Surrogate-model predictions

monoclinic MoO2 (10-1) on MgCu2 (111) by surrogate r2SCAN+rVV10 → work of separation 2.3 J/m²